Estimated by a model fitted to DFT

According to ML-HSE06, a Ge_C substitution paired with a H interstitial in 4H-SiC has a binding energy evaluated at the valence band's top of 0.09 eV.